crystal, theory, remark, static dielectric constant ε0
"SiAlON glass (36.5 at.% Si, 3.6 at.% Al, 22.8 at.% O and 37.1 at.% N)", ML-r2SCAN meta-GGA, a learned potential made the glass, 7.16
"hafnium silicon lithium oxide glass (Si/(Hf+Si+Li) = 0.17, Li/(Hf+Si+Li) = 0.15)", ML-r2SCAN meta-GGA, a learned potential made the glass, 14.7
"SiBaBiON glass (30.5 at.% Si, 4.5 at.% Ba, 2.2 at.% Bi, 50.9 at.% O and 11.9 at.% N)", ML-r2SCAN meta-GGA, a learned potential made the glass, 7.01
"bismuth lanthanum titanium oxide glass (La/(Bi+La+Ti) = 0.35, Ti/(Bi+La+Ti) = 0.17)", ML-r2SCAN meta-GGA, a learned potential made the glass, 23.5
"AlSiON glass (24 at.% Al, 15.3 at.% Si, 48.5 at.% O and 12.1 at.% N)", ML-r2SCAN meta-GGA, a learned potential made the glass, 7.5
"niobium hafnium lanthanum oxide glass (Hf/(Nb+Hf+La) = 0.31, La/(Nb+Hf+La) = 0.21)", ML-r2SCAN meta-GGA, a learned potential made the glass, 21.5
amorphous Ti61Si29Hf10 oxide, ML-r2SCAN meta-GGA, a learned potential made the glass, 15.5
"aluminum silicon magnesium yttrium oxide glass (Si/(Al+Si+Mg+Y) = 0.21, Mg/(Al+Si+Mg+Y) = 0.16, Y/(Al+Si+Mg+Y) = 0.09)", ML-r2SCAN meta-GGA, a learned potential made the glass, 8.5
"AlBaON glass (35.3 at.% Al, 10 at.% Ba, 38.3 at.% O and 16.4 at.% N)", ML-r2SCAN meta-GGA, a learned potential made the glass, 10.8
"SiAlON glass (32.9 at.% Si, 2.1 at.% Al, 57.2 at.% O and 7.8 at.% N)", ML-r2SCAN meta-GGA, a learned potential made the glass, 4.42
SiB0.639 glass (2.355 g/cm3), ML-r2SCAN meta-GGA, a learned potential made the glass, 20.5
Ga-Al-O glass (cation ratio Ga:Al = 80:20), ML-r2SCAN meta-GGA, a learned potential made the glass, 10.7